Within ML-r2SCAN+U, Ni3 O6 W2 in C2/m, #12 is found to have an estimated bandgap of 1.16 eV.
Within ML-r2SCAN+rVV10, the (110) face of ordered Zr0.5Ti0.5C in P4/mmm, #123 is found to have a WF of 4.32 eV.
Gd1 Ge38 K1 S32 Se8 in P1, #1 was studied in ML-DFT-HSE06, where its estimated bandgap equals 1.68 eV.
Within ML-DFT-r2SCAN, amorphous SiCaTaTiON (24.4 at.% Si, 7.1 at.% Ca, 3.7 at.% Ta, 2.2 at.% Ti, 48.1 at.% O and 14.4 at.% N) (remark: a learned potential made the glass) is found to have a formation energy E_f of -2.54 eV/atom.
a SrTiO3(110)/GdGaO3(100) junction was studied in ML-r2SCAN+rVV10 (remark: this method failed a lab check), where its separation work equals 3.04 J m⁻².
Within ML-r2SCAN+D3, amorphous Ge39Te43Se18 (remark: a learned potential made the glass) is found to have a formation energy E_f of -0.01 eV/atom.
Within ML-DFT-r2SCAN, the (121) surface of ScFeO3 in Pnma is found to have a valence band maximum below the vacuum level of 6.05 eV.
A single niobium impurity atom in Sn in I41/amd, #141 was studied in ML-DFT-r2SCAN, where its heat of solution with respect to the pure elemental solute equals 1.62 eV.
Within ML-DFT-r2SCAN, the Ni3Sc/a-HfO2 interface, interfacial oxygen 4.5 nm⁻² (remark: a learned potential made the glass; this method failed a lab check) is found to have an effective work function of 4.19 eV.
Cs3 O8 P2 Yb1 in C2/m, #12 was studied in ML-DFT-r2SCAN, where its hole effective mass m_h* equals 12.2 m_0.
Ag1 Al1 Rh1 Si2 in Pnma, #62 was studied in ML-DFT-r2SCAN, where its plasma frequency ω_p equals 4.14 eV.
The (10-10) face of Ag1 Li3 Sb2 Sn6 in P63/mmc, #194 was studied in ML-DFT-r2SCAN, where its surface energy σ equals 0.44 J m⁻².